Approximate values from a learned model for possibly hypothetical materials.

- trigonal Sr₅S₄(SH)₂ in No. 164: ML-r2SCAN+SOC r2SCAN band gap with spin-orbit coupling 3.01 eV
- monoclinic Sr₄UBi₄B₃ in No. 6: ML-r2SCAN+rVV10 E_form (SOC) -0.61 eV per atom